According to ML-r2SCAN+rVV10, amorphous Ta82Ba12Zr6 oxide (remark: a learned potential made the glass) has a Young's modulus of 84 GPa.
According to ML-DFT-r2SCAN, glassy Zr$_{0.57}$Zn$_{0.43}$ (remark: a learned potential made the glass; the modulus is about 15% above a fully relaxed glass's) has a Young's modulus of 82 GPa.